Machine-learning estimates, not calculations

R-3m PdCoO2(0001) on P-3m1 Ge2Sb2Te5(0001) | estimated r²SCAN+rVV10 (remark: this method failed a lab check: work of separation) | W_sep 2.43 J/m^2
cubic RuAl(111)/cubic YH2(111) stack | estimated r²SCAN+rVV10 | W_sep 3.01 J/m^2
C49-structured HfSi2(111) with a Cu(111) overlayer | estimated r²SCAN+rVV10 (remark: this method has passed no lab check, and failed one on pairs that react) | W_sep 3.01 J/m^2
orthorhombic Ru5Si3(110)/L21 Co2FeAl(110) stack | estimated r²SCAN+rVV10 | W_sep 4.57 J/m^2
P63/mmc MgMoN2(10-12) on Fm-3m CaSe(100) | estimated r²SCAN+rVV10 | W_sep 0.69 J/m^2
P-6m2 WC(11-20) on R-3c InF3(01-12) | estimated r²SCAN+rVV10 (remark: this method failed a lab check: work of separation) | W_sep 2.02 J/m^2
Pnma TiSi(110) on I4/mmm Na2HgO2(001) | estimated r²SCAN+rVV10 (remark: this method failed a lab check: work of separation) | W_sep 0.98 J/m^2
Fd-3m Bi2Ru2O7(111) on P-62m CaAgAs(10-10) | estimated r²SCAN+rVV10 (remark: this method failed a lab check: work of separation) | W_sep 1.78 J/m^2
cubic VN(100)/cubic GaN(100) stack | estimated r²SCAN+rVV10 (remark: this method failed a lab check: work of separation) | W_sep 2.98 J/m^2
fcc Ni(100)/bcc Ta(110) stack | estimated r²SCAN+rVV10 | W_sep 5.23 J/m^2
I4/m Ti5Se4(110) on R-3m NaScO2(10-14) | estimated r²SCAN+rVV10 (remark: this method failed a lab check: work of separation) | W_sep 0.59 J/m^2
orthorhombic Cu2GeTe3(010)/cubic LaTe(100) stack | estimated r²SCAN+rVV10 | W_sep 0.97 J/m^2